Surrogate-model predictions

When a film of cubic strontium chloride (111) on trigonal gallium arsenate (0001) is calculated with ML-r2SCAN+rVV10, the work of separation is 0.99 J/m². When a film of body-centered cubic tungsten (110) on cubic copper(I) iodide (110) is calculated with ML-r2SCAN+rVV10 (remark: this method failed a lab check: work of separation), the work of separation is 1.55 J/m².